Estimates, from a fitted model

For each compound: ML-estimated a lattice parameter [Å]; ML-estimated thermal conductivity [W/(cm K)]; ML-estimated volume per atom [Å³]; ML-estimated bulk modulus [GPa]; ML-estimated Debye temperature [K]
AlI3O9 [#148] | 9.6 0.0161 14.13 37.8 280
AsRhPdCu [#225] | 6.5 0.113 13.81 166 240
lanthanum platinum germanide LaPtGe3 [#107] | 4.46 0.227 20.0 106 280
Hg3B2S6 [#167] | 9.7 0.0116 21.6 23.5 150
CaH4N2 [#142] | 6.30 0.052 10.34 32.3 460
NdH4Ru4O6 [R-3] | 7.2 0.0405 10.18 119 370
Mg0.92Ni0.08Cu3H6Cl2O6 [#164] | 6.14 0.0308 10.77 42.6 370
tin vanadium selenide SnV2Se7 [#205] | 7.2 0.0096 23.8 30.8 180
Pr3TiCl0.135O0.05F0.765 [#221] | 8.9 0.0093 26.3 52 190
intermetallic SmInPd2 [#225] | 6.4 0.213 19.87 97 220
H2ZnNi2C8N8 [#123] | 7.0 0.0325 14.80 34.4 310
Mg0.312Zn0.728Si0.48Ag2.1Ge0.48Se4 [I-4] | 6.6 0.00385 24.1 52 200
As0.16Ru1.84B [#140] | 6.8 0.133 11.23 292 450
CdSmPO [#129] | 4.06 0.0325 18.82 97 320
strontium copper gold phosphide SrCu0.2Au0.8P [#194] | 4.31 0.0203 22.5 71 270
potassium rubidium manganese fluoride K2RbMn2F7 [#139] | 4.41 0.0188 16.06 55 360
NaLaO2 [R-3m] | 3.81 0.0363 16.02 77 380
La(CoGe)6 [P6/mmm] | 5.17 0.182 14.18 156 460
cerium iron germanide CeFe9Ge4 [#140] | 6.7 0.053 13.72 134 370
YNiPt [P-62m] | 6.8 0.137 17.17 142 270
HfPd2Ga0.5Sn0.5 [I4/mmm] | 6.06 0.085 16.73 148 210
BaSr2Co2S4F4 [#139] | 4.39 0.0159 18.42 54 300
Gd5Sc5In12Ni4Si6 [P4/mmm] | 5.92 0.177 20.3 83 270
La3Ga2SiPt3 [P-62m] | 7.2 0.067 21.6 106 210
samarium titanium germanide SmTi6Ge6 [#191] | 5.96 0.060 16.91 126 470
Cs4AlSbCl12 [#141] | 10.6 0.00499 31.6 10.4 130
Rb3P [P63/mmc] | 6.09 0.0080 41.0 14.0 140
Ti0.24V0.17Zr0.17Mn0.1632Cr0.0068Co0.17Fe0.08 [#194] | 5.25 0.101 14.63 146 370
CoSiF6 [#148] | 5.19 0.0362 11.53 33.5 450
LaFeSO6 [#147] | 6.7 0.0353 12.64 95 410
Na2MgSr4H20O4 [#88] | 7.3 0.0164 10.84 32.4 410
yttrium antimonide Y2Sb [#129] | 4.42 0.084 27.7 69 280